Zr2Cu2Si3 (Cmcm, orthorhombic)
functional: ML-PBEsol
ρ(300 K): 34.3 micro-ohm cm